Every entry in this file is a machine-learned estimate of what the listed functional would return, not a calculated or measured result. Some random noise has been added.

For a system consisting of one Al atom in place of a host Si atom at the buried interface of Ni2In3 (relaxed from COD 1538148)-covered Si(001) (remark: an idealized interface), the estimated r²SCAN interfacial segregation energy (energy at the preferred interface site, taking the semiconductor interior as zero) is about -1.0 eV.
Note that the estimated r²SCAN bulk-to-interface transfer energy (dopant energy at the best interface site minus that in the semiconductor) for an interstitial Ag atom at the SiGe3(001) face beneath a layer of Tm0.7Al0.3O0.91N0.39 (remark: an idealized interface; a learned potential made the glass) is about -2.1 eV.
Checked the estimated r²SCAN segregation energy (negative when the best interface site is more stable than a site inside the semiconductor) for C at a site normally held by Ge at the interface between In and Ge(110) (remark: an idealized interface) and got -0.3 eV.
In the case of an interstitial Au atom at the plane of contact between Ti2N and Si(001) (remark: an idealized interface), the dopant segregation energy (positive if the dopant prefers the semiconductor interior to every interface site) from estimated r²SCAN is about -2.44 eV.
The estimated r²SCAN dopant segregation energy for a single Bi atom replacing Si at the buried interface of Lu3Si5 (AlB2 type with ordered vacancies)-covered Si(111) (remark: an idealized interface) is -1.3 eV.
The entry for the Hf interstitial at the Al0.5Ca0.5O0.91N0.23/Si3Ge(001) interface (remark: an idealized interface; a learned potential made the glass) records the estimated r²SCAN interface segregation energy as -2.5 eV.
With the estimated r²SCAN functional, the dopant segregation energy (positive if the dopant prefers the semiconductor interior to every interface site) for the TiAl/Si(001) heterointerface hosting the As-on-Si substitution (remark: an idealized interface) works out to -0.4 eV.
This section concerns one Si atom in place of a host Ge atom at the interface between AuGa (relaxed from COD 9008926) and Ge(110) (remark: an idealized interface), whose interfacial segregation energy (energy at the preferred interface site, taking the semiconductor interior as zero) in estimated r²SCAN is 0.20 eV.
In the case of Ni at an interstitial site at the interface between ZrVSi and Si(001) (remark: an idealized interface), the dopant segregation energy (positive if the dopant prefers the semiconductor interior to every interface site) from estimated r²SCAN is about -1.50 eV.
For an interface between Au and Si(001) containing an extra Au atom between lattice sites (remark: an idealized interface), the estimated r²SCAN minimum segregation energy (interface minus semiconductor interior, at the most favourable site) is about -1.82 eV.
This section concerns one F atom in an interstitial position sitting between the La film and the Si(110) surface (remark: an idealized interface), whose interface segregation energy (lowest-energy interface site minus semiconductor bulk site) in estimated r²SCAN is about -3.4 eV.
For a system consisting of the H_i defect at an interface site in the MgPd (relaxed from COD 1538006)/Si(111) stack (remark: an idealized interface), the estimated r²SCAN interfacial dopant segregation energy is about -1.5 eV.
Evaluating the segregation energy (dopant energy at the best interface site minus that inside the semiconductor) for Bi occupying one Si site in the interfacial region of V3Si (A15)/Si(110) (remark: an idealized interface) with estimated r²SCAN gives about -1.6 eV.
Next is a single H interstitial at the In/Si(110) interface (remark: an idealized interface), where estimated r²SCAN puts the solute segregation energy (energy with the dopant at its preferred interface site less that with it in the semiconductor) at -1.6 eV.
The estimated r²SCAN value of the dopant segregation energy for the O interstitial sitting between the Mg0.8Al0.2O1.1 film and the Si(001) surface (remark: an idealized interface; a learned potential made the glass) is -1.04 eV.
The estimated r²SCAN interfacial dopant segregation energy for an extra B atom between lattice sites at the VPt2/Si(110) interface (remark: an idealized interface) is about -2.58 eV.
The short answer is that the estimated r²SCAN dopant segregation energy (positive if the dopant prefers the semiconductor interior to every interface site) for substitutional Al located at the Ge(001)/Tl (hcp) boundary (remark: an idealized interface) is -0.5 eV.
Within estimated r²SCAN, the segregation energy (best interface site versus semiconductor bulk, negative values favour pile-up) for Ga on the Si sublattice in the interfacial region of Nb3Ge/Si(001) (remark: an idealized interface) comes to about -0.9 eV.
